# Output of a DFT surrogate for possibly hypothetical materials (not calculations)

Within ML-r²SCAN+rVV10 with HSE06 band edges, R-3c AlF₃(01-12) on Cmce P(010) is found to have a conduction offset (film less substrate) of 1.59 eV. Within ML-HSE06 with spin–orbit coupling, a HgZnTe (Hg content 25%)/InAs heterostructure on a (001) GaP₀.₃₇₅Sb₀.₆₂₅ substrate is found to have an estimated first layer's gap of 1.24 eV. Within ML-r²SCAN with HSE06 band edges, a lanthanum interstitial (Laᵢ) in lanthanum yttrium sulfide (P-3m1, #164) (in the growth limit that most favours this defect) (remark: further charges may be stable) is found to have a formation energy with Fermi level at valence band top (charge -1) of 6.73 eV. Se3CrAl2 (P-3m1) was studied in ML-DFT-r2SCAN, where its magnetisation equals 0.183 T.